# Neural-network predictions for known or invented materials

crystal & functional & remark & mass density [g/cm3] \\
\hline
glassy Te0.83Nb0.11Ti0.06O2.06 & ML-r2SCAN+rVV10 & a learned potential made the glass & 5.4 \\
glassy Si0.91P0.06Y0.03O2.02 & ML-r2SCAN+rVV10 & a learned potential made the glass & 2.3 \\
amorphous La48Al44Ti8 oxide & ML-r2SCAN+rVV10 & a learned potential made the glass & 4.9 \\
glassy Hf0.4La0.34Al0.26O1.7 & ML-r2SCAN+rVV10 & a learned potential made the glass & 6.9 \\
glassy Te0.36Si0.31Mg0.18Ga0.15 & ML-r2SCAN+rVV10 & a learned potential made the glass & 4.3 \\
amorphous Si64P13B14Ti9 oxide & ML-r2SCAN+rVV10 & a learned potential made the glass & 2.3 \\
glassy Ta0.75Ge0.17Ti0.08O2.38 & ML-r2SCAN+rVV10 & a learned potential made the glass & 6.7 \\
non-crystalline Ni0.61Ta0.35B0.04 & ML-r2SCAN meta-GGA & a learned potential made the glass & 12.8 \\
amorphous In95Ni5 oxide & ML-r2SCAN+rVV10 & a learned potential made the glass & 6.9 \\
glassy Te0.48Se0.35Ge0.17 & ML-r2SCAN+rVV10 & a learned potential made the glass & 5.0 \\
glassy Ge0.84Zn0.16O1.84 & ML-r2SCAN+rVV10 & a learned potential made the glass & 4.0 \\
glassy Si0.42W0.3Y0.28O2.16 & ML-r2SCAN+rVV10 & a learned potential made the glass & 4.4 \\
glassy boron silicon yttrium oxynitride (B0.37Si0.32Y0.31O0.992N0.446) & ML-r2SCAN+rVV10 & a learned potential made the glass & 3.5 \\
non-crystalline Ni0.58Nb0.28Pb0.14 & ML-r2SCAN meta-GGA & a learned potential made the glass & 9.6 \\
amorphous In52Bi48 oxide & ML-r2SCAN+rVV10 & a learned potential made the glass & 7.7 \\
glassy Al0.59Y0.41Ox & ML-r2SCAN+rVV10 & a learned potential made the glass & 4.1 \\
glassy B0.72Zr0.28 & ML-r2SCAN meta-GGA & a learned potential made the glass & 5.7 \\
glassy Zr0.54Hf0.31La0.15O1.93 & ML-r2SCAN+rVV10 & a learned potential made the glass & 6.8 \\
amorphous Si57B34Zr9 oxide & ML-r2SCAN+rVV10 & a learned potential made the glass & 2.3 \\
amorphous Ca51Ta27Nb22 oxide & ML-r2SCAN+rVV10 & a learned potential made the glass & 5.1 \\
glassy Si0.61Sr0.36P0.03O1.66 & ML-r2SCAN+rVV10 & a learned potential made the glass & 3.2 \\
glassy Se0.84Sb0.1Ge0.06 & ML-r2SCAN+rVV10 & a learned potential made the glass & 4.5 \\
glassy Te0.71Sn0.22La0.07O1.97 & ML-r2SCAN+rVV10 & a learned potential made the glass & 5.7 \\
amorphous Sb18Nb5Se77 & ML-r2SCAN+rVV10 & a learned potential made the glass & 4.8 \\
amorphous Zr82Sc18 oxynitride with 17% N & ML-r2SCAN+rVV10 & a learned potential made the glass & 5.3 \\
glassy Se0.51Te0.3Ge0.19 & ML-r2SCAN+rVV10 & a learned potential made the glass & 4.7 \\
amorphous Ni72B16Ti12 oxide & ML-r2SCAN+rVV10 & a learned potential made the glass & 4.7 \\
glassy Ge0.8Si0.11Y0.09O1.96 & ML-r2SCAN+rVV10 & a learned potential made the glass & 3.8 \\
amorphous Sr43B40Hf17 oxide & ML-r2SCAN+rVV10 & a learned potential made the glass & 4.7 \\
amorphous Si24Se53Te23 & ML-r2SCAN+rVV10 & a learned potential made the glass & 3.9 \\
glassy niobium calcium oxynitride (Nb0.58Ca0.42O1.014N0.571) & ML-r2SCAN+rVV10 & a learned potential made the glass & 4.3 \\
non-crystalline Co-Bi (20 at.% Bi, balance Co) & ML-r2SCAN meta-GGA & a learned potential made the glass & 9.6 \\